Predictions of a model fitted to DFT for materials that may not exist (not first-principles results)

With ML-r2SCAN+rVV10, we obtain for TiN(001) on Al2SiO5(101) (andalusite structure) (remark: this method failed a lab check) a separation work of 0.90 J m⁻².
With ML-r2SCAN+rVV10, we obtain for Ga (010) deposited on wurtzite-type ZnO (11−20) (remark: this method failed a lab check) a separation work of 1.32 J m⁻².
Calculations on La(001) on B-ended ScB2(11−21) (aluminium diboride structure) with ML-r2SCAN+rVV10 (remark: this method failed a lab check) yield a separation work of 3.42 J m⁻².
With ML-r2SCAN+rVV10, we obtain for Cu (001) deposited on Ga2O3 (01−12) (corundum type) (remark: this method failed a lab check) a separation work of 1.52 J m⁻².
With ML-r2SCAN+rVV10, we obtain for Sb(0001) on ZrSiO4(101) (zircon structure) (remark: this method failed a lab check) a separation work of 0.44 J m⁻².
With ML-r2SCAN+rVV10, we obtain for Au (111) deposited on Ti-terminated orthorhombic perovskite-type CaTiO3 (010) (remark: this method failed a lab check) a separation work of 0.81 J m⁻².
Calculations on Ga (010) deposited on B-terminated CuAl2-type Ta2B (001) with ML-r2SCAN+rVV10 (remark: this method failed a lab check) yield a separation work of 2.84 J m⁻².
Calculations on Nb (110) deposited on rock salt-type MgO (110) with ML-r2SCAN+rVV10 (remark: this method failed a lab check) yield a separation work of 2.28 J m⁻².
Calculations on Mo (110) deposited on fluorite-type CeO2 (110) with ML-r2SCAN+rVV10 (remark: this method failed a lab check) yield a separation work of 2.38 J m⁻².
Calculations on Y (0001) deposited on C-terminated tungsten carbide-type WC (0001) with ML-r2SCAN+rVV10 (remark: this method failed a lab check) yield a separation work of 5.66 J m⁻².
With ML-r2SCAN+rVV10, we obtain for Re (0001) deposited on Co2Si-type Ni2Si (210) (remark: this method failed a lab check) a separation work of 4.59 J m⁻².
With ML-r2SCAN+rVV10, we obtain for Ir(001) on TaSi2(0001) (C40 structure) (remark: this method failed a lab check) a separation work of 5.93 J m⁻².
With ML-r2SCAN+rVV10, we obtain for Li (110) deposited on Mo-terminated CuAl2-type Mo2B (001) (remark: this method failed a lab check) a separation work of 2.26 J m⁻².
With ML-r2SCAN+rVV10, we obtain for Nb (110) deposited on N-terminated δ-MoN-type MoN (11−20) (remark: this method failed a lab check) a separation work of 4.17 J m⁻².
Calculations on Sc (0001) deposited on scheelite-type BaWO4 (101) with ML-r2SCAN+rVV10 (remark: this method failed a lab check) yield a separation work of 1.16 J m⁻².
With ML-r2SCAN+rVV10, we obtain for Cr(110) on MgF2(100) (rutile structure) (remark: this method failed a lab check) a separation work of 0.69 J m⁻².
With ML-r2SCAN+rVV10, we obtain for Pt(001) on Nb2C(0001) (anti-CdI2 structure) (remark: this method failed a lab check) a separation work of 6.16 J m⁻².
With ML-r2SCAN+rVV10, we obtain for Cu (111) deposited on rock salt-type CaO (001) (remark: this method failed a lab check) a separation work of 0.86 J m⁻².
Calculations on Be (0001) deposited on berlinite-type AlPO4 (10−12) with ML-r2SCAN+rVV10 (remark: this method failed a lab check) yield a separation work of 0.44 J m⁻².
Calculations on Ga (010) deposited on Al-terminated 211 MAX-type Ti2AlN (0001) with ML-r2SCAN+rVV10 (remark: this method failed a lab check) yield a separation work of 2.10 J m⁻².
With ML-r2SCAN+rVV10, we obtain for Cu (001) deposited on rock salt-type HfC (110) (remark: this method failed a lab check) a separation work of 3.65 J m⁻².
Calculations on Tl(0001) on ReB2(10−10) (rhenium diboride structure) with ML-r2SCAN+rVV10 (remark: this method failed a lab check) yield a separation work of 1.90 J m⁻².
With ML-r2SCAN+rVV10, we obtain for Rh (001) deposited on Co2Si-type Ni2Si (210) (remark: this method failed a lab check) a separation work of 4.71 J m⁻².
Calculations on W(110) on Si2N2O(110) (sinoite structure) with ML-r2SCAN+rVV10 (remark: this method failed a lab check) yield a separation work of 2.39 J m⁻².